6H-SiC(000-1) covered by V / ML-r2SCAN with HSE06 band edges (remark: this method failed a lab check) / Schottky barrier to the conduction band 0.81 eV
a-Ta0.9B0.1O2.4 / ML-r2SCAN with HSE06's shift (remark: a learned potential made the glass; this method failed a lab check) / predicted optical band gap (Tauc) 4.70 eV
Al2S3 [P2/m], S vacancy, in the growth that favours it most / ML-r2SCAN with HSE06 band edges (remark: further charges may be stable) / E_form (EF at midgap) 0.99 eV
lutetium sulfide (Lu2S3) [C2/m, #12], lutetium vacancy, in the growth limit that most favours this defect / ML-r2SCAN+rVV10 with HSE06 band edges (remark: further charges may be stable) / E_form (EF at midgap) 2.09 eV
amorphous silicon titanium oxynitride (Ti/(Si+Ti) = 0.36, N/(N+O) = 0.58) / ML-DFT (r2SCAN) (remark: a learned potential made the glass) / zero-frequency dielectric constant 12.9
W5Si3(100) on WB(001) / ML-r2SCAN+rVV10 (remark: this method failed a lab check) / interfacial work of separation 3.33 J/m^2
MgGa2Te3O [P1] / ML-r2SCAN+rVV10 (remark: without LO-TO splitting) / highest Γ-point phonon frequency 544 cm^-1
CuSbTe2 [Pnma, #62] / ML-DFT (r2SCAN) / r2SCAN high-frequency relative permittivity 20.9
ZrAuIn intermetallic [F-43m, #216], iron-on-indium substitution / ML-hybrid DFT (HSE06) (remark: further charges may be stable) / (+/0) charge transition level above the VBM 0.01 eV
TlBrCl [Fmm2, #42] / ML-HSEsol (remark: without LO-TO splitting) / highest Γ-point phonon frequency 267 cm^-1
CoAu2SiSe4 [I222], (001) surface, from the bulk band edges / ML-hybrid DFT (HSE06) / VBM depth below vacuum 5.84 eV
magnesium tungsten nitride (MgWN2) [P-6m2, #187], (11-23) surface, from the bulk band edges / ML-DFT (r2SCAN) / VBM depth below vacuum 3.46 eV
nickel niobium oxide (Ni7Nb3O20) [Cmmm, #65] / ML-DFT (r2SCAN) / bulk elastic modulus 190 GPa
lead antimonide (PbSb7) [P-43m, #215] / ML-DFT-LDA / E_form 0.06 eV atom⁻¹
Tc3Ta gate on a-HfO2, with 2 O/nm² at the interface / ML-DFT (r2SCAN) (remark: a learned potential made the glass; this method failed a lab check) / effective workfunction Φ_eff 4.18 eV
monolayer Bi2Te3 supported on Au(110) / ML-r2SCAN+rVV10 with HSE06 band edges (remark: this method failed a lab check) / Schottky barrier to the conduction band -0.67 eV